# Approximate values from a learned model for real and hypothetical materials (not calculations)

With ML-G0W0 with spin-orbit coupling, we obtain for monoclinic AlFrSe₂ (C2/c) a predicted band gap E_g of 4.54 eV.

Calculations on tetragonal Nb₉Ti₆Si₃C₅ (I4̄) with ML-DFT (r2SCAN) yield a bulk modulus B of 199 GPa.

Calculations on the (110) surface of tetragonal Ba₂AcGe₃Pt₃ (I4mm) with ML-RPBE yield a *OH adsorption energy ΔE from RPBE of -1.20 eV.

Calculations on the (100) surface of Rb3BO3 (P21/c) (from the bulk band edges) with ML-DFT (r2SCAN) yield an ionization potential of 2.58 eV.